Read every value below as a machine-learned estimate of what the stated method would give, not as a calculation or measurement. Some random noise has been added.

For the binding energy of the nearest-neighbour configuration of substitutional Ru on the Ga site and Sn on the Ga sublattice in zinc-blende GaP (remark: all defects neutral), ML-predicted HSE06 yields about 0.37 eV.
The ML-predicted HSE06 functional places the association energy (energy released on pairing, with all species neutral) for SnO2 containing an extra Na atom between lattice sites and the W interstitial as nearest neighbours at 0.23 eV.
Our ML-predicted HSE06 estimate of the neutral-pair binding energy (positive when the pair is more stable than its separate neutral parts) for the first-neighbour pair formed by one P atom in place of a host W atom and an extra Zn atom on the monolayer in monolayer WS2 is 3.5 eV.
The ML-predicted r2SCAN prediction for the segregation energy (best interface site versus semiconductor bulk, negative values favour pile-up) of a single As atom replacing Ge at the buried interface of Pd2Ge-covered Ge(111) (remark: an idealized interface) is -1.01 eV.
Property: segregation energy (final minus initial energy as the dopant leaves the semiconductor interior for the best interface site); system: the Ti5Si3/SiGe(001) heterointerface hosting a single Nb interstitial (remark: an idealized interface); ML-predicted r2SCAN value: -2.21 eV.
